# Predictions of a model fitted to DFT for known or invented materials

[ML-r²SCAN+U] Be2NiMoO6 (P2_1/c), (010)-oriented surface: E − E_VBM of occupied surface states = 0.212 eV
[ML-r²SCAN] ivsite (Na3(HSO4)(SO4)), (010)-oriented surface: E − E_VBM of occupied surface states = 0.239 eV
[ML-r²SCAN] BaCuF4 (I4/mcm), (112) surface: E − E_VBM of occupied surface states = 0.390 eV
[ML-r²SCAN] LiAlMo2N4 (Pnnm), (100)-oriented surface: E − E_VBM of occupied surface states = 0.210 eV
[ML-r²SCAN] GeB3O6 (Pa-3), (110) surface: E − E_VBM of occupied surface states = 0.73 eV
[ML-r²SCAN] Be4P6N12Se (I-43m), (100) surface: E − E_VBM of occupied surface states = 1.11 eV
[ML-r²SCAN] C2H8ClN5O (P-1), (1-10)-oriented surface: E − E_VBM of occupied surface states = 0.240 eV
[ML-r²SCAN] NaUO2(BiO3) (Pbcm), (100) surface: E − E_VBM of occupied surface states = 0.192 eV
[ML-r²SCAN] Rb6Cr8Co4O31 (C2), (10-3)-oriented surface: E − E_VBM of occupied surface states = 0.213 eV
[ML-r²SCAN] SrV2O6 (strontium metavanadate) (C2/m), (20-1)-oriented surface: E − E_VBM of occupied surface states = 0.414 eV
[ML-r²SCAN+U] Na3FeO3 (P-1), (010)-oriented surface: E − E_VBM of occupied surface states = 0.335 eV
[ML-r²SCAN] Na2Ag(SCN)3 (P2_1/c), (110)-oriented surface: E − E_VBM of occupied surface states = 0.264 eV
[ML-r²SCAN] NaH2AsO4 (Pna2_1), (010)-oriented surface: E − E_VBM of occupied surface states = 0.405 eV
[ML-r²SCAN+rVV10] Ge4H12BaS10 (P-1), (001)-oriented surface: E − E_VBM of occupied surface states = 0.178 eV
[ML-r²SCAN] BaHf2O5 (C2/m), (010)-oriented surface: E − E_VBM of occupied surface states = 0.325 eV
[ML-r²SCAN] K2CaCr2O8 (R-3m), (01-12) surface: E − E_VBM of occupied surface states = 0.488 eV